Surrogate-model predictions

{"compound": "LaPt₂(111)/ThTe(111) interface", "method": "surrogate r²SCAN+rVV10", "work of separation W_sep [J m⁻²]": 3.31}
{"compound": "Fm-3m Pt(111) on Pnma BaCu2Se2(100)", "method": "surrogate r²SCAN+rVV10", "remark": "this method failed a lab check: work of separation", "work of separation W_sep [J m⁻²]": 2.27}
{"compound": "PtAl(110)/LaYO₃(100) interface", "method": "surrogate r²SCAN+rVV10", "remark": "this method failed a lab check: work of separation", "work of separation W_sep [J m⁻²]": 1.66}
{"compound": "Hf₃Ge₂(110)/KAgO(101) interface", "method": "surrogate r²SCAN+rVV10", "remark": "this method failed a lab check: work of separation", "work of separation W_sep [J m⁻²]": 1.82}
{"compound": "ScAl₃C₃(0001)/ZnGa₂O₄(111) interface", "method": "surrogate r²SCAN+rVV10", "work of separation W_sep [J m⁻²]": 4.24}
{"compound": "P6/mmm TaB2(10-11) on Fm-3m DyH2(110)", "method": "surrogate r²SCAN+rVV10", "work of separation W_sep [J m⁻²]": 1.92}
{"compound": "ScB₁₂(110)/Cd(101̄1) interface", "method": "surrogate r²SCAN+rVV10", "work of separation W_sep [J m⁻²]": 2.05}
{"compound": "ScAl₃(100)/Ba₂SnO₄(001) interface", "method": "surrogate r²SCAN+rVV10", "remark": "this method failed a lab check: work of separation", "work of separation W_sep [J m⁻²]": 1.45}
{"compound": "VTc(110)/BaTe(100) interface", "method": "surrogate r²SCAN+rVV10", "remark": "this method failed a lab check: work of separation", "work of separation W_sep [J m⁻²]": 1.35}
{"compound": "Ti₂AlN(101̄0)/NbRu(110) interface", "method": "surrogate r²SCAN+rVV10", "work of separation W_sep [J m⁻²]": 2.62}
{"compound": "bcc W(100)/Nb₅Se₄(110) interface", "method": "surrogate r²SCAN+rVV10", "work of separation W_sep [J m⁻²]": 2.76}
{"compound": "PtSi(101)/Al(111) interface", "method": "surrogate r²SCAN+rVV10", "work of separation W_sep [J m⁻²]": 2.57}
{"compound": "Bi(011̄2)/Ta₃AlC₂(0001) interface", "method": "surrogate r²SCAN+rVV10", "work of separation W_sep [J m⁻²]": 2.85}
{"compound": "CaBr₂(100)/XeF₃(101̄) interface", "method": "surrogate r²SCAN+rVV10", "work of separation W_sep [J m⁻²]": 0.5}
{"compound": "TbZn(110)/Fe(100) interface", "method": "surrogate r²SCAN+rVV10", "work of separation W_sep [J m⁻²]": 3.25}
{"compound": "PtCoO₂(0001)/SrHg(111) interface", "method": "surrogate r²SCAN+rVV10", "work of separation W_sep [J m⁻²]": 3.56}
{"compound": "B₁₃C₂(0001)/YPd₃(111) interface", "method": "surrogate r²SCAN+rVV10", "work of separation W_sep [J m⁻²]": 3.77}
{"compound": "TiW(111) [bcc (111)]/YMg(100) interface", "method": "surrogate r²SCAN+rVV10", "work of separation W_sep [J m⁻²]": 3.31}
{"compound": "PtSn(101̄0)/PdHg(110) interface", "method": "surrogate r²SCAN+rVV10", "work of separation W_sep [J m⁻²]": 1.72}
{"compound": "KH(100)/Cu₃VSe₄(100) interface", "method": "surrogate r²SCAN+rVV10", "work of separation W_sep [J m⁻²]": 0.87}
{"compound": "δ-NbN(100)/Zr₂Ni(110) interface", "method": "surrogate r²SCAN+rVV10", "work of separation W_sep [J m⁻²]": 3.25}
{"compound": "Y₃TaO₇(010)/GaP(100) interface", "method": "surrogate r²SCAN+rVV10", "work of separation W_sep [J m⁻²]": 1.01}
{"compound": "TaB(111)/PtSi(101) interface", "method": "surrogate r²SCAN+rVV10", "work of separation W_sep [J m⁻²]": 3.59}
{"compound": "Pm-3n Nb3Te(111) on P-3m1 CaMg2As2(0001)", "method": "surrogate r²SCAN+rVV10", "remark": "this method failed a lab check: work of separation", "work of separation W_sep [J m⁻²]": 2.25}